Estimates, from a fitted model

ML-estimated formation enthalpy [eV/atom]
RbCuF₃ = -2.39
Ba₆Al₄As₁₄O₃₃ = -2.22
RbZnBr3 = -1.55
CrPbF₆ = -2.56
Nd0.05Y0.95H2.9 = -0.64
Rb₂Ti₀.₀₆Sn₀.₉₄Br₆ (Fm-3m, No. 225) = -1.44
HoZr₂O₆ = -3.83
Gd₀.₈Y₀.₂CoO₂.₉₆₈ = -2.63